1. SrZr$_{0.5}$Ti$_{0.5}$O$_{3}$/KTaO$_{3}$ (substrate: SrTiO$_{3}$(001)): an ML model of a dielectric-dependent hybrid + spin-orbit coupling (remark: this method failed a lab check) electron barrier from the first layer into the second -0.9 eV
2. CaSnO$_{3}$/KTa$_{0.25}$Sb$_{0.75}$O$_{3}$ (substrate: K$_{0.5}$Ag$_{0.5}$NbO$_{3}$(001)): an ML model of a dielectric-dependent hybrid + spin-orbit coupling (remark: this method failed a lab check) electron barrier from the first layer into the second -1.6 eV